According to ML-HSE06 with spin-orbit coupling where it matters, averaged at 300 K, GdScBr₆ (space group #186) has a ⟨mh*⟩ (HSE06) of 1.40 m_e.
According to ML-r²SCAN+rVV10, ordered K₈Si₀.₅Sn₀.₅As₄ (space group #2) has a mh of 6.6 m_e.